Neural-network predictions for known or invented materials (not simulated directly)

Compound, Space group, Functional, Effective mass of a hole (m*h) [m0]
Ca2TiUO6, P2_1/m, ML-r²SCAN+U, 10.9